Estimated by a model fitted to DFT

crystal  functional  remark  work of separation [J/m²]
P63/mmc Zr(10-11) on Pnma MgB4(101)  ML-estimated r2SCAN+rVV10  this method failed a lab check: work of separation  3.1
film of MgSc2S4 (110) [Fd-3m] on SrO (100) [Fm-3m]  ML-estimated r2SCAN+rVV10  -  0.9
Ca (001)/SrMoO4 (001) interface  ML-estimated r2SCAN+rVV10  this method failed a lab check: a work of adhesion's change between two substrates  1.1
film of GeSe (001) [Pnma] on Sb2Te3 (0001) [R-3m]  ML-estimated r2SCAN+rVV10  -  0.2
TiN (001)/Y-terminated YB2 (11−21) interface  ML-estimated r2SCAN+rVV10  this method has passed no lab check, and failed one on pairs that react  1.2
P63/mmc PtSn(10-10) on Pnma Pt2Ge3(001)  ML-estimated r2SCAN+rVV10  -  1.9
film of NiMnSb (100) [F-43m] on LaCuOS (001) [P4/nmm]  ML-estimated r2SCAN+rVV10  this method failed a lab check: work of separation  2.5
film of Y3Ge5 (001) [Fdd2] on KLaS2 (10-14) [R-3m]  ML-estimated r2SCAN+rVV10  this method failed a lab check: work of separation  0.6
film of SrNb4O6 (001) [P4/mmm] on NaInSe2 (10-14) [R-3m]  ML-estimated r2SCAN+rVV10  this method failed a lab check: work of separation  1.2
P63/mmc Cr2AlC(10-10) on P-3m1 Sb2Te(0001)  ML-estimated r2SCAN+rVV10  -  1
film of TiAl3 (001) [I4/mmm] on XeIF7 (001) [I4/m]  ML-estimated r2SCAN+rVV10  this method failed a lab check: work of separation  3.8
film of HfW2 (100) [Fd-3m] on ScB2 (11-20) [P6/mmm]  ML-estimated r2SCAN+rVV10  -  5.5